Estimated by a model fitted to DFT

Formula; Theory; Remark; Work of separation [J/m²]
titanium nitride (100)/c-BN(100) stack; ML-predicted r2SCAN+rVV10; this method failed a lab check: work of separation; 2.01
chromium(110)/tantalum disilicide (0001) stack; ML-predicted r2SCAN+rVV10; -; 4.47
ScPt(110)/tetragonal yttrium disilicide (103) stack; ML-predicted r2SCAN+rVV10; -; 2.17
TaN-terminated tantalum nitride (0001) (ε-TaN structure)–cerium(001) interface; ML-predicted r2SCAN+rVV10; this method has passed no lab check, and failed one on pairs that react; 4.04
Sr2Sn(001)/KErS2(10-14) stack; ML-predicted r2SCAN+rVV10; -; 0.71
Bi2Te2Se(0001)/barium nickelate (10-10) stack; ML-predicted r2SCAN+rVV10; -; 0.3
P63/mmc Mg(10-11) on P63/mmc Sr(0001); ML-predicted r2SCAN+rVV10; -; 1.12
boron arsenide (100)/Li2AgSb(100) stack; ML-predicted r2SCAN+rVV10; -; 1.3
Ru2B3(10-12)/tantalum dioxide (110) stack; ML-predicted r2SCAN+rVV10; -; 2.46
thallium(10-11)/palladium(100) stack; ML-predicted r2SCAN+rVV10; -; 2.78
I4/mmm Pt2Si(100) on Fm-3m InTe(111); ML-predicted r2SCAN+rVV10; -; 2.04
P6/mmm LaZn5(11-21) on Pmmn Cu3Sn(001); ML-predicted r2SCAN+rVV10; -; 2.04
Mo3Ga(110)/zinc gallate (110) stack; ML-predicted r2SCAN+rVV10; this method failed a lab check: work of separation; 2.47
Fm-3m ThSe(100) on R-3m PtCoO2(01-12); ML-predicted r2SCAN+rVV10; -; 3.21
F-43m SiC(110) on Fm-3m RbI(110); ML-predicted r2SCAN+rVV10; -; 0.57
Nb5N6(10-12)/TbZn(110) stack; ML-predicted r2SCAN+rVV10; -; 2.77
F-43m GaSb(111)A on P63/mmc LaSeF(0001); ML-predicted r2SCAN+rVV10; -; 0.84
P63/mmc Ti3AlC2(0001) on P-3m1 MgBe2N2(0001); ML-predicted r2SCAN+rVV10; this method failed a lab check: work of separation; 3.35
potassium chloride (001) (rock salt structure)–palladium(111) interface; ML-predicted r2SCAN+rVV10; this method failed a lab check: a work of adhesion's change between two substrates; 0.53
scandium antimonide (100)/manganese telluride (0001) stack; ML-predicted r2SCAN+rVV10; this method failed a lab check: work of separation; 0.53
silver indium telluride (001)/ScPdSb(110) stack; ML-predicted r2SCAN+rVV10; -; 1.38
aluminum diboride (10-11)/manganese dioxide (110) stack; ML-predicted r2SCAN+rVV10; this method failed a lab check: work of separation; 2.3
P63/mmc YSF(10-10) on Fm-3m NaCl(110); ML-predicted r2SCAN+rVV10; -; 0.55
rhombohedral copper aluminum oxide (01-12)/cubic lead titanate (100) stack; ML-predicted r2SCAN+rVV10; -; 1.05
CuRhO2(01-12)/HgCdTe2(100) [zincblende (110)] stack; ML-predicted r2SCAN+rVV10; -; 0.84
tantalum diantimonide (20-1)/FeAl3Si2(100) stack; ML-predicted r2SCAN+rVV10; -; 1.61
gold(111)/CaPdF6(10-11) stack; ML-predicted r2SCAN+rVV10; this method failed a lab check: work of separation; 0.96
Ti5Al2C3(0001)/Ge2As2Te5(0001) stack; ML-predicted r2SCAN+rVV10; this method failed a lab check: work of separation; 2.53
gallium nitride (10−10) (wurtzite structure)–nickel(111) interface; ML-predicted r2SCAN+rVV10; this method failed its lab check; 2.55
Fm-3m ScSe(100) on Pnma Ru4Si3(001); ML-predicted r2SCAN+rVV10; -; 2.47
dinickel silicide (100)/pentatungsten trisilicide (110) stack; ML-predicted r2SCAN+rVV10; -; 4.7
P63/mmc Ti2AlN(0001) on R3m BaTiO3(11-20); ML-predicted r2SCAN+rVV10; this method failed a lab check: work of separation; 2.57